Rough figures, taken from calculations and perturbed at random.

With approximate HSE06, the metastable trap level Et − Ev (0/-1) for the O_i–La_Al center in alpha-Al2O3 is 4.97 eV.
For a system consisting of diffusion of cobalt-site indium via cobalt vacancies in hcp Co, the approximate r2SCAN diffusional activation energy is 2.53 eV.
If approximate r²SCAN+rVV10 with HSE06 band edges is used for rhombohedral CuAlO2(01-12) covered by cubic InSb(100), the resulting CBO (InSb − CuAlO2) is about -1.72 eV.
Next is the Ru (10-14) GB decorated with F on the contracted substitutional site, where approximate r2SCAN puts the ΔE_seg per defect at -2.79 eV.
If approximate r²SCAN with HSE06 band edges is used for 4H-SiC(000-1) contacted by WIr3 (remark: this method failed its lab check), the resulting n-SBH is about 2.89 eV.
For reference, the approximate HSE06 metastable trap depth Ec − Et (0/-1) for the V_O–Be_Ga center in β-Ga2O3 (C2/m, no. 12) is about 1.43 eV.
For the F_O–B_Si center in Si2N2O (Cmc2_1, no. 36), approximate r2SCAN gives the lowest total energy found for defects 4.0 Å apart minus that of the nearest pair in the 0 charge state as about 2.05 eV.
The approximate dielectric-dependent hybrid+SOC prediction for the CBO (LaGaO3 − Na0.5Ag0.5SbO3) of Na0.5Ag0.5SbO3/LaGaO3 on Na0.5Ag0.5SbO3(001) (remark: this method failed a lab check: barrier for electrons) is about 3.40 eV.
The predicted pairing energy (neutral pair from neutral constituents, > 0 is attractive) for the H_i–V_O center in α-quartz GeO2, using approximate HSE06, is about 0.15 eV.
[approximate HSE06] The pairing energy (neutral pair from neutral constituents, > 0 is attractive) for Al on Hf's site next to a vacancy of O in HfO2 (Pca21) is 3.65 eV.
Based on approximate HSE06, the metastable trap level Et − Ev (+6/+5) for the W_In–N_O center in ZnGaInO4 (P2/m, no. 10, long-range-ordered alloy) (remark: N_O–W_In(+5) is lower with its parts further apart; the host may rearrange around N_O–W_In(+5); N_O–W_In(+5) may not be converged) is estimated at about -0.24 eV.
For the Sn_Ga–Ca_Ga center in monoclinic Ga2O3, the approximate HSE06 pairing energy (Fermi level at the conduction band minimum, > 0 is attractive) is about 0.28 eV.
Approximate r2SCAN predicts the trap level Et − Ev (-2/-4) for Si on Hf's site next to Ta on Hf's site in HfZrO4 (Pc, an ordered alloy) (remark: some electrons of Si_Hf–Ta_Hf(-2) may be the host's own; some electrons of Si_Hf–Ta_Hf(-4) may be the host's own; Si_Hf–Ta_Hf(-4) may not be converged) to be 4.26 eV.
Here the trap level Et − Ev (-2/-3) for Ti on Hf's site next to interstitial O in HfO2 (Pca21) is given by approximate PBE0 as about 4.8 eV.
The pairing energy (Fermi level at the conduction band minimum, > 0 is attractive) for the Cr_i–Zn_Si center in diamond cubic Si, according to approximate HSE06, is 1.2 eV.
The approximate r2SCAN functional places the energy of segregation to the interface from within In0.5Al0.5As for H as an interstitial at the interface of In0.5Al0.5As on In0.5Ga0.5As(001) (1.44×10¹⁴ per cm²) at -0.21 eV.
Based on approximate r2SCAN, the energy of segregation to the interface from within GaAs for Sn substituting for Al or Ga at the AlAs/GaAs(001) interface (2D concentration of 1.56×10¹⁴ atoms per cm²) is estimated at -0.1 eV.
